* Ir1 Ti2 V1 (Ama2, #40): ML-DFT-r2SCAN K$_0$ 187 GPa